According to ML-r²SCAN+SOC, Rb2AuAsS4 (#11) has an energy separation of the spin-split conduction bands of 0 meV.
At the ML-r²SCAN+SOC level, (N2H6)(Hf2O2N8) (#2) shows an energy separation of the spin-split conduction bands of 0 meV.
According to ML-r²SCAN+SOC, KLiThSe3 (#2) has an energy separation of the spin-split conduction bands of 0 meV.
At the ML-r²SCAN+SOC level, Ga8CIBr7O7 (#3) shows an energy separation of the spin-split conduction bands of 0 meV.
At the ML-r²SCAN+SOC level, HfPbO4 (#119) shows an energy separation of the spin-split conduction bands of 0 meV.
At the ML-r²SCAN+SOC level, Rb3GaF6 (#14) shows an energy separation of the spin-split conduction bands of 0 meV.
At the ML-r²SCAN+SOC level, K3Ca2PaTe6 (#12) shows an energy separation of the spin-split conduction bands of 0 meV.
At the ML-r²SCAN+SOC level, K2Zn2Te2S (#12) shows an energy separation of the spin-split conduction bands of 0 meV.
At the ML-r²SCAN+SOC level, KAgS (#194) shows an energy separation of the spin-split conduction bands of 0 meV.
According to ML-r²SCAN+SOC, Sr4RuO6 (#5) has an energy separation of the spin-split conduction bands of 0 meV.
At the ML-r²SCAN+SOC level, Ba5SrO6 (C2/m) shows an energy separation of the spin-split conduction bands of 0 meV.
According to ML-r²SCAN+SOC, Ac4Al3CrO12 (#123) has an energy separation of the spin-split conduction bands of 0 meV.
At the ML-r²SCAN+SOC level, CsCaZrF7 (#63) shows an energy separation of the spin-split conduction bands of 0 meV.
According to ML-r²SCAN+SOC, H15C10N20O6 (Pccn) has an energy separation of the spin-split conduction bands of 0 meV.
At the ML-r²SCAN+SOC level, (C6H18O2)Cl2 (#2) shows an energy separation of the spin-split conduction bands of 0 meV.
At the ML-r²SCAN+SOC level, Y2MgSe4 spinel shows an energy separation of the spin-split conduction bands of 0 meV.
According to ML-r²SCAN+SOC, ordered SrGaSi0.5Ge0.5H (#146) has an energy separation of the spin-split conduction bands of 1 meV.
According to ML-r²SCAN+SOC, Cs2RbTlF6 (Fm-3m) has an energy separation of the spin-split conduction bands of 0 meV.
According to ML-r²SCAN+SOC, Na3Tc2WO3F13 (#9) has an energy separation of the spin-split conduction bands of 0 meV.
According to ML-r²SCAN+SOC, Re2(AsO4)(OH)3 (#2) has an energy separation of the spin-split conduction bands of 0 meV.
According to ML-r²SCAN+SOC, Na2CsInH6 (#225) has an energy separation of the spin-split conduction bands of 0 meV.
According to ML-r²SCAN+SOC, Rb4CaCd3F12 (#229) has an energy separation of the spin-split conduction bands of 0 meV.
According to ML-r²SCAN+SOC, K2Al3AuF16 (R32) has an energy separation of the spin-split conduction bands of 0 meV.
At the ML-r²SCAN+SOC level, ordered SnSe0.5S0.5 (#26) shows an energy separation of the spin-split conduction bands of 17 meV.
According to ML-r²SCAN+SOC, RbNa2LaF6 (#146) has an energy separation of the spin-split conduction bands of 0 meV.
According to ML-r²SCAN+SOC, C7H6ClNO4S (#2) has an energy separation of the spin-split conduction bands of 0 meV.
At the ML-r²SCAN+SOC level, Ag2CdBrCl3 (#71) shows an energy separation of the spin-split conduction bands of 0 meV.
At the ML-r²SCAN+SOC level, RbPbVO4 (#62) shows an energy separation of the spin-split conduction bands of 0 meV.
At the ML-r²SCAN+SOC level, Li4TlDy3O8 (R-3m) shows an energy separation of the spin-split conduction bands of 0 meV.
At the ML-r²SCAN+SOC level, Fr2Rb3MnO6 (#62) shows an energy separation of the spin-split conduction bands of 0 meV.
According to ML-r²SCAN+SOC, CH5FO4PBi (P212121) has an energy separation of the spin-split conduction bands of 104 meV.
At the ML-r²SCAN+SOC level, B2H4N8O2Rb2 (#14) shows an energy separation of the spin-split conduction bands of 0 meV.